formula & space group & system & method & remark & result \\
\hline
bct indium metal & - & dilute Sr impurity & ML-r2SCAN & - & solution energy E_sol (elemental solute reference) -1.4 eV \\
BaMgTe2 & Pnma & V_{Te} (q = 0), Te-rich & ML-HSE06+D3 & - & defect formation enthalpy ΔHf 3.4 eV \\
AuTeSe & P2/c & - & ML-r2SCAN & - & bulk resistivity at room temperature 76 μΩ·cm \\
PbClF(001) [P4/nmm]/SrS(100) [Fm-3m] junction & - & - & ML-r2SCAN+rVV10 with HSE06 band edges & - & valence band offset (PbClF relative to SrS) -1.9 eV \\
Mg(NO3)2 & Pmn21 & - & ML-r2SCAN and HSE06 & - & total (electronic + ionic) dielectric constant 4.2 \\
Ge/GaAs0.25P0.5Sb0.25 on Ge(110) & - & - & ML-HSE06 with spin–orbit coupling & this method failed a lab check & valence band offset (Ge relative to GaAs0.25P0.5Sb0.25) 0.5 eV \\
AgCuHgSiSe4 & I-4 & V_{Cu} (q = 0), Cu-rich & ML-r2SCAN & - & defect formation enthalpy ΔHf 0.3 eV \\
Cu6GeSb & P-6m2 & - & ML-r2SCAN, quasi-harmonic to first order & - & mean linear thermal expansion coefficient at 300 K from r2SCAN 21 ppm/K \\
Mg2Ge2IrPd3 & P6_3/mmc & - & ML-r2SCAN & - & shear modulus μ 44 GPa \\
Ce2ThS5 & Pnma & - & ML-HSE06 with spin-orbit coupling where it matters, averaged at 300 K, over all directions & - & HSE06 mean hole effective mass mh* 15 mₑ \\
CuRhSe2 (103) & P2_1/m & - & ML-r2SCAN+rVV10 & - & E_surf 0.8 J/m^2 \\
amorphous SiO2/HfO2 with an oxide layer of 75% Gd and 25% Be & - & - & ML-r2SCAN & a learned potential made the glass; this method failed a lab check; the HfO2 is largely crystalline & threshold voltage shift -0.35 V \\
C18H38Br4O7 & C2 & - & ML-HSE06 & - & estimated bandgap 5.7 eV \\
Mg2SnSiP4 & I-4 & Se_{P} & ML-r2SCAN with HSE06 band edges & further charges may be stable & (1+/0) defect level above the top of the valence band 1.8 eV \\
BaSnO3(110) [Pm-3m] grown on Bi2Te3(0001) [R-3m] & - & - & ML-r2SCAN+rVV10 & this method failed a lab check & work of interfacial separation 0.4 J/m^2 \\
KLiPaSe3 & Cmcm & - & ML-r2SCAN+rVV10 & - & conduction-band effective mass 10 mₑ \\
AlGaAs (81.25% Al)/GaAs interface, pseudomorphic on AlP(001) & - & - & ML-HSE06 with spin–orbit coupling & this method failed a lab check & valence band offset (Al0.8125Ga0.1875As relative to GaAs) -0.5 eV \\
CaSe & P21/m & at 300 K & ML-r2SCAN+rVV10 & - & isotopically pure κph 12 W/(m·K) \\
CdSTe (6.25% Te)/InP interface, pseudomorphic on InP(110) & - & - & ML-HSE06 with spin–orbit coupling & this method failed a lab check & conduction band offset (InP relative to CdS0.9375Te0.0625) 0.2 eV \\
1L-Bi2Te3/Cd(0001) interface & - & - & ML-r2SCAN+rVV10 with HSE06 band edges & this method failed a lab check & n-type Schottky barrier height -0.8 eV \\
Nb(110) on top of FeB-structured TiSi(210) & - & - & ML-r2SCAN+rVV10 & this method failed a lab check & work of separation (WoS) 3.8 J/m^2 \\
Nb3Ge/β-Ga2O3(010) Schottky junction & - & - & ML-r2SCAN & - & interfacial energy 0.6 J/m^2 \\
SrTiO3 (strontium titanium trioxide) & R3c & (13-41)-oriented surface & ML-r2SCAN+U & - & E_vac − E_VBM 6.4 eV \\
CuCd2GaS4 & I-42m & - & ML-PBEsol & - & shear modulus μ 23 GPa \\